Approximate values from a learned model for materials that may not exist (not first-principles results).

| Crystal | Symmetry | Functional | Predicted SOC-corrected band gap [eV] |
|---|---|---|---|
| Al4 Ca2 Fe1 Pt1 Zr1 | F-43m, No. 216 | ML-r²SCAN | 0.00 |
| O8 Tl2 V2 Zr1 | P-3, No. 147 | ML-r²SCAN | 3.30 |
| Cd1 S2 Zn1 | Pnma, No. 62 | ML-r2SCAN+rVV10 | 1.86 |
| Cu3 Si6 Sn2 Y6 | C2, No. 5 | ML-HSEsol | 0.01 |
| In1 Sb1 Te3 | Pnma, No. 62 | ML-HSE | 0.72 |
| Ga2 Mg1 N2 | R-3m, No. 166 | ML-HSE | 2.25 |
| Bi1 Cu1 I2 S1 | P-1, No. 2 | ML-r²SCAN | 0.61 |
| Ga3 Ge2 Ir1 Mg3 | P-62m, No. 189 | ML-r²SCAN | 0.00 |